Task: estimate the ML-r2SCAN+rVV10 with HSE06 band edges result for a Fm-3m Pt(100) contact to Pnma SrCO3(100) (remark: this method failed a lab check).
Answer: electron barrier 3.72 eV

Task: estimate the ML-r2SCAN+rVV10 with HSE06 band edges result for a P63/mmc PtSb(10-10) contact to P63mc KSnAs(10-10) (remark: this method failed a lab check).
Answer: electron barrier 0.99 eV

Task: estimate the ML-r2SCAN+rVV10 with HSE06 band edges result for a Fm-3m Pt(100) contact to I41/amd ThSiO4(110), coincidence cell 3 (remark: this method failed a lab check).
Answer: electron barrier 3.27 eV

Task: estimate the ML-r2SCAN+rVV10 with HSE06 band edges result for a F-43m NiMnSb(111) contact to Fm-3m MgS(100) (remark: this method failed a lab check).
Answer: electron barrier 1.13 eV

Q: What does ML-r2SCAN+rVV10 with HSE06 band edges give for P63/mmc Ti2AlC(0001) on I23 Bi12GeO20(110) (remark: this method failed a lab check)?
A: The electron barrier is 1.28 eV.

Q: What does ML-r2SCAN+rVV10 with HSE06 band edges give for an I4/mcm CuAl2(101) contact to Cc Cu2SiS3(010) (remark: this method failed a lab check)?
A: The electron barrier is 1.41 eV.

Q: What does ML-r2SCAN+rVV10 with HSE06 band edges give for a Pnma TiB(101) contact to Pa-3 RuS2(100) (remark: this method failed a lab check)?
A: The electron barrier is 0.11 eV.

Task: estimate the ML-r2SCAN+rVV10 with HSE06 band edges result for I4/mcm Ta2Ni(110) on R3m GeTe(11-20) (remark: this method failed a lab check).
Answer: electron barrier 0.57 eV

Q: What does ML-r2SCAN+rVV10 with HSE06 band edges give for a Pnma Ni2Si(100) contact to R-3m CdCN2(01-12) (remark: this method failed a lab check)?
A: The electron barrier is 1.96 eV.

Q: What does ML-r2SCAN+rVV10 with HSE06 band edges give for a P-3m1 Ag2F(01-11) contact to P63/mmc Mg3BN3(10-10) (remark: this method failed a lab check)?
A: The electron barrier is 1.58 eV.

Task: estimate the ML-r2SCAN+rVV10 with HSE06 band edges result for a P-3m1 SiTe2(0001) contact to P63/mmc MgMoN2(10-10), coincidence cell 2 (remark: this method failed a lab check).
Answer: electron barrier 1.38 eV

Task: estimate the ML-r2SCAN+rVV10 with HSE06 band edges result for an I-4 Ni3P(110) contact to P-4m2 Si3Ge(112) [diamond structure (110)] (remark: this method failed a lab check).
Answer: electron barrier 0.50 eV